Q: What does ML-r²SCAN give for the Au–Y exchange defect in Y3Au (space group Pm-3n) (charge: 0)?
A: The E_f (close antisite pair) is 1.83 eV.

Q: What does ML-r²SCAN give for the Ni–Sn exchange defect in Ni3Sn (space group Pm-3m) (charge: 0)?
A: The E_f (close antisite pair) is 2.02 eV.

Q: What does ML-r²SCAN give for the Co–Ga exchange defect in SrCoGa (space group Pnma) (charge: 0)?
A: The E_f (close antisite pair) is 0.63 eV.

Q: What does ML-r²SCAN give for the Sr–Cu exchange defect in Sr3Cu2Ga7 (space group R-3m) (charge: 0)?
A: The E_f (close antisite pair) is 2.79 eV.

Task: estimate the ML-r²SCAN result for the Al–Ga exchange defect in UGa4Al8 (space group I4/mmm) (charge: 0).
Answer: E_f (close antisite pair) 0.11 eV

Task: estimate the ML-r²SCAN result for the Nb–Ge exchange defect in GeNb15 (space group Cmmm) (charge: 0).
Answer: E_f (close antisite pair) 0.02 eV

Q: What does ML-r²SCAN give for the F–O exchange defect in zirconyl fluoride (space group Pnna) (charge: 0)?
A: The E_f (close antisite pair) is 0.57 eV.

Task: estimate the ML-r²SCAN result for W and Zn on each other's sites in ZnWO4 (space group P-1) (charge: 0).
Answer: E_f (close antisite pair) 4.05 eV

Q: What does ML-r²SCAN+rVV10 give for the Pd–Sb exchange defect in palladium diantimonide (space group P-3m1) (charge: 0)?
A: The E_f (close antisite pair) is 2.09 eV.

Task: estimate the ML-r²SCAN result for S and Co on each other's sites in CuCo3Sn2S8 (space group Imm2) (charge: 0).
Answer: E_f (close antisite pair) 4.13 eV

Q: What does ML-r²SCAN give for the Cu–In exchange defect in copper indium sulfide (space group I-42d) (charge: 0)?
A: The E_f (close antisite pair) is 0.97 eV.

Q: What does ML-r²SCAN give for the Pt–V exchange defect in PtVO4 (space group Pnna) (charge: 0)?
A: The E_f (close antisite pair) is 1.20 eV.

Task: estimate the ML-r²SCAN+rVV10 result for the Ga–Yb exchange defect in YbGaAs2 (space group I-42d) (charge: 0).
Answer: E_f (close antisite pair) 1.82 eV

Q: What does ML-r²SCAN give for the Si–Cu exchange defect in YCu9Si2 (space group I41/amd) (charge: 0)?
A: The E_f (close antisite pair) is 0.58 eV.

Task: estimate the ML-r²SCAN+rVV10 result for the Pd–Mg exchange defect in BaPdMg (space group F-43m) (charge: 0).
Answer: E_f (close antisite pair) 1.37 eV

Task: estimate the ML-r²SCAN result for Tl and Si on each other's sites in Tl2SiS3 (space group Cmc21) (charge: 0).
Answer: E_f (close antisite pair) 2.14 eV

Task: estimate the ML-r²SCAN result for the Ga–Ti exchange defect in TiGa3Si2 (space group Cmc21) (charge: 0).
Answer: E_f (close antisite pair) 1.64 eV

Q: What does ML-r²SCAN give for the Au–Se exchange defect in Sb2Se2Au (space group C2/c) (charge: 0)?
A: The E_f (close antisite pair) is 0.93 eV.

Task: estimate the ML-r²SCAN result for the Zn–Al exchange defect in Zn2Al2O5 (space group Pmc21) (charge: 0).
Answer: E_f (close antisite pair) 0.30 eV

Task: estimate the ML-r²SCAN result for the In–Ni exchange defect in Ni2In2O5 (space group P-3) (charge: 0).
Answer: E_f (close antisite pair) 0.56 eV

Task: estimate the ML-r²SCAN result for the Hf–Sn exchange defect in HfSnO4 (space group P-4m2) (charge: 0).
Answer: E_f (close antisite pair) -0.12 eV

Task: estimate the ML-r²SCAN result for the Bi–Sn exchange defect in InSn2BiSO7 (space group P-1) (charge: 0).
Answer: E_f (close antisite pair) 0.13 eV

Q: What does ML-r²SCAN give for the Cu–P exchange defect in CuPS2 (space group P-3m1) (charge: 0)?
A: The E_f (close antisite pair) is 1.97 eV.

Task: estimate the ML-r²SCAN result for the In–Pt exchange defect in Pt3In2 (space group P63/mmc) (charge: 0).
Answer: E_f (close antisite pair) 1.92 eV

Q: What does ML-r²SCAN+rVV10 give for the U–Sb exchange defect in uranium diantimonide (space group P-1) (charge: 0)?
A: The E_f (close antisite pair) is 2.73 eV.

Task: estimate the ML-r²SCAN result for the Ge–Ta exchange defect in Ta3Ge (space group Pm-3n) (charge: 0).
Answer: E_f (close antisite pair) 0.68 eV

Q: What does ML-r²SCAN give for the Ir–Sn exchange defect in MnZn14Fe8Sn7Ir28 (space group Immm) (charge: 0)?
A: The E_f (close antisite pair) is 1.45 eV.

Task: estimate the ML-r²SCAN result for the Os–Ru exchange defect in ZrOs2RuO8 (space group P21/c) (charge: 0).
Answer: E_f (close antisite pair) -0.12 eV

Q: What does ML-r²SCAN give for Gd and Ca on each other's sites in CaGdTiTaO7 (space group Imma) (charge: 0)?
A: The E_f (close antisite pair) is 0.18 eV.

Task: estimate the ML-r²SCAN result for B and Zn on each other's sites in ZnBAsTe (space group R3m) (charge: 0).
Answer: E_f (close antisite pair) 1.20 eV

Task: estimate the ML-r²SCAN result for the Sc–Ga exchange defect in Y4Sc7Zn6Ga6 (space group P-3m1) (charge: 0).
Answer: E_f (close antisite pair) 1.64 eV

Task: estimate the ML-r²SCAN result for S and Se on each other's sites in Sr2SeS (space group R-3m) (charge: 0).
Answer: E_f (close antisite pair) 0.20 eV